Formula & Space group & Case & Method & Remark & Result \\
\hline
C3H9Al3AsO14P3 & Cc, monoclinic & - & ML-r2SCAN+rVV10 shifted to the HSE06 gap & - & onset of direct absorption at 1 per μm 6.2 eV \\
Ag2 Ba1 Se6 Te2 & P-1, triclinic & - & ML-r2SCAN+rVV10 shifted to the HSE06 gap & - & refractive index at 589 nm 4.3 \\
Cu1 O4 Pt1 & C2/c, monoclinic & - & ML-r2SCAN+rVV10 & - & Poisson ratio 0.26 \\
MgBa3S4 & I-42m & Eu on Mg's site, in the growth that favours it most & ML-r2SCAN with HSE06 band edges & further charges may be stable & formation energy with Fermi level at valence band top (charge +2) -1.0 eV \\